# Properties predicted by machine learning for known or invented materials (not simulated directly)

## amorphous H32Si42C26 at 2.169 g/cm³
ML-r2SCAN results
remark: a learned potential made the glass
dielectric constant κ (static): 8.8

## GST124(0001)/Cu2CdSiS4(110) heterojunction
ML-r²SCAN+rVV10 with HSE06 band edges results
band offset VBM(GeSb2Te4) − VBM(Cu2CdSiS4): 0.58 eV